amorphous As59Zn19P13Al9 oxide was studied in ML-r2SCAN (remark: a learned potential made the glass), where its static dielectric constant equals 8.
amorphous Si50Zr35La11Sr4 oxide was studied in ML-r2SCAN (remark: a learned potential made the glass), where its static dielectric constant equals 11.